{"compound": "Sr3SiO", "space_group": "No. 62", "system": "S_O center", "method": "ML-HSE06", "remark": "further charges may be stable", "(+/0) level relative to the valence band maximum [eV]": 0.01}
{"compound": "lead oxide PbO", "space_group": "No. 44", "system": "N_O center", "method": "ML-r²SCAN with HSE06 band edges", "remark": "further charges may be stable", "(+/0) level relative to the valence band maximum [eV]": 0.63}
{"compound": "magnesium beryllium telluride MgBe4Te5", "space_group": "No. 160", "system": "S_Mg center", "method": "ML-HSE06", "remark": "further charges may be stable", "(+/0) level relative to the valence band maximum [eV]": 0.29}
{"compound": "LaAs2O6(BrO3)", "space_group": "Pbcm", "system": "As on La's site", "method": "ML-r²SCAN with HSE06 band edges", "remark": "further charges may be stable", "(+/0) level relative to the valence band maximum [eV]": 1.15}